These calculated values have been blurred a little, so none is exact

When the complex formed by Ta replacing Hf and a H interstitial defect (Ta_Hf–H_i) in baddeleyite-type HfO2 is calculated with approximate HSE, the pair binding energy for (Ta_Hf-H_i) (q = +2) formed from Ta_Hf (q = +1) + H_i (q = +1) (> 0 is attractive) is -0.41 eV.